Q: What does ML-r2SCAN give for BaBe2(AsO4)2 (P-3m1) (absolute temperature 300 K)?
A: The lattice thermal diffusivity (D_lat) is 1.7 mm²/s.

Task: estimate the ML-r2SCAN+U result for InV2O6 (P-1) (absolute temperature 300 K).
Answer: lattice thermal diffusivity (D_lat) 1.7 mm²/s

Task: estimate the ML-r2SCAN+rVV10 result for ZrIn2SeS7 (I4122) (absolute temperature 300 K).
Answer: lattice thermal diffusivity (D_lat) 1.0 mm²/s

Q: What does ML-r2SCAN give for Ba2Er(BO3)2Cl (P21/m) (at 300 K)?
A: The lattice thermal diffusivity (D_lat) is 0.7 mm²/s.

Task: estimate the ML-r2SCAN result for Cd2AuGaTe4 (I-42m) (absolute temperature 300 K).
Answer: lattice thermal diffusivity (D_lat) 0.5 mm²/s

Q: What does ML-r2SCAN+U give for Li2BeSiO4 (I-4) (absolute temperature 300 K)?
A: The lattice thermal diffusivity (D_lat) is 9 mm²/s.

Task: estimate the ML-r2SCAN+rVV10 result for ScSbSe3 (R3m) (absolute temperature 300 K).
Answer: lattice thermal diffusivity (D_lat) 1.9 mm²/s

Task: estimate the ML-r2SCAN result for BiSc(BO3)2 (C2) (absolute temperature 300 K).
Answer: lattice thermal diffusivity (D_lat) 1.1 mm²/s

Q: What does ML-r2SCAN give for Sr3Hf2ZrO9 (P-3m1) (at 300 K)?
A: The lattice thermal diffusivity (D_lat) is 1.3 mm²/s.

Task: estimate the ML-r2SCAN result for Lu5B9O21 (Pmn21) (absolute temperature 300 K).
Answer: lattice thermal diffusivity (D_lat) 2.6 mm²/s

Task: estimate the ML-r2SCAN result for Rb2Li2TeO5 (P42/mnm) (absolute temperature 300 K).
Answer: lattice thermal diffusivity (D_lat) 0.7 mm²/s

Q: What does ML-r2SCAN+rVV10 give for MgZn2Te3 (Cc) (absolute temperature 300 K)?
A: The lattice thermal diffusivity (D_lat) is 9 mm²/s.

Task: estimate the ML-r2SCAN+rVV10 result for NaLiPuS3 (P21/m) (absolute temperature 300 K).
Answer: lattice thermal diffusivity (D_lat) 1.0 mm²/s

Task: estimate the ML-r2SCAN result for C6H24N4O8 (P-1) (absolute temperature 300 K).
Answer: lattice thermal diffusivity (D_lat) 0.8 mm²/s

Q: What does ML-r2SCAN give for RaV2SiO8 (Pm) (absolute temperature 300 K)?
A: The lattice thermal diffusivity (D_lat) is 0.9 mm²/s.

Q: What does ML-r2SCAN give for Ca6Mg7H26 (Immm) (absolute temperature 300 K)?
A: The lattice thermal diffusivity (D_lat) is 2.4 mm²/s.

Q: What does ML-r2SCAN+U give for Sr10ScTiIr4Pb3O24 (Cmm2) (absolute temperature 300 K)?
A: The lattice thermal diffusivity (D_lat) is 0.8 mm²/s.

Q: What does ML-r2SCAN+U give for CeH2CV2O6 (C2/m) (absolute temperature 300 K)?
A: The lattice thermal diffusivity (D_lat) is 2.2 mm²/s.

Q: What does ML-r2SCAN give for BaLaBO4 (P21/m) (absolute temperature 300 K)?
A: The lattice thermal diffusivity (D_lat) is 1.0 mm²/s.

Task: estimate the ML-r2SCAN result for La3Ti4AgSnSe25 (P-1) (absolute temperature 300 K).
Answer: lattice thermal diffusivity (D_lat) 0.4 mm²/s

Task: estimate the ML-r2SCAN+U result for GaFePO4 (P-1) (absolute temperature 300 K).
Answer: lattice thermal diffusivity (D_lat) 0.9 mm²/s

Q: What does ML-r2SCAN give for LiInF4 (P-62m) (at 300 K)?
A: The lattice thermal diffusivity (D_lat) is 1.0 mm²/s.

Q: What does ML-r2SCAN+rVV10 give for Ba3FeLaS6 (R-3c) (absolute temperature 300 K)?
A: The lattice thermal diffusivity (D_lat) is 1.2 mm²/s.

Task: estimate the ML-r2SCAN result for TeP2 (P43212) (at 300 K).
Answer: lattice thermal diffusivity (D_lat) 2.5 mm²/s

Q: What does ML-r2SCAN+U give for CaCoAs4O12 (C2/c) (absolute temperature 300 K)?
A: The lattice thermal diffusivity (D_lat) is 0.8 mm²/s.

Q: What does ML-r2SCAN give for K4CoP2S8 (P-1) (absolute temperature 300 K)?
A: The lattice thermal diffusivity (D_lat) is 0.4 mm²/s.

Q: What does ML-r2SCAN give for BaTl2O4 (Pnma) (absolute temperature 300 K)?
A: The lattice thermal diffusivity (D_lat) is 1.3 mm²/s.

Task: estimate the ML-r2SCAN result for Li2MgSc2BeSiO8 (R3) (absolute temperature 300 K).
Answer: lattice thermal diffusivity (D_lat) 3.1 mm²/s

Task: estimate the ML-r2SCAN+rVV10 result for Ag3NbSe4 (P-43m) (absolute temperature 300 K).
Answer: lattice thermal diffusivity (D_lat) 1.4 mm²/s

Q: What does ML-r2SCAN give for Lu4HfO8 (P1) (absolute temperature 300 K)?
A: The lattice thermal diffusivity (D_lat) is 3.4 mm²/s.

Q: What does ML-r2SCAN give for ScAsO3 (R3c) (absolute temperature 300 K)?
A: The lattice thermal diffusivity (D_lat) is 3.3 mm²/s.

Task: estimate the ML-r2SCAN+U result for Na2FeSi4BiO12 (P21) (absolute temperature 300 K).
Answer: lattice thermal diffusivity (D_lat) 0.8 mm²/s